Estimated by a model fitted to DFT

Calculations on tungsten substituting for zirconium next to lanthanum substituting for zirconium (W_Zr–La_Zr) in monoclinic zirconium(IV) oxide (space group No. 14) with estimated HSE06 (remark: shallow levels aren't counted) yield a transition level below conduction band (+1/0) of 2.04 eV.
With ML-predicted HSE06, we obtain for Ca on Ga's site next to interstitial N in wurtzite GaN (space group P63mc) a binding energy (positive if they attract) (Ca_Ga(-1) + N_i(+1) → Ca_Ga–N_i(0)) of 0.91 eV.
Calculations on cobalt at an interstitial site next to tungsten substituting for hafnium (Co_i–W_Hf) in baddeleyite-type hafnium(IV) oxide with ML-HSE06 yield a binding energy (positive if they attract) (Fermi level at mid-gap) of 0.1 eV.
With surrogate HSE06, we obtain for selenium substituting for carbon next to scandium substituting for silicon (Se_C–Sc_Si) in 4H-carborundum a binding energy (positive if they attract) (between neutral defects) of 3.11 eV.
Calculations on Fe on Ga's site next to Sr on Ga's site in beta-Ga2O3 (space group C2/m) with estimated HSE06 yield a binding energy (positive if they attract) (Fe_Ga(+1) + Sr_Ga(0) → Fe_Ga–Sr_Ga(+1)) of 0.55 eV.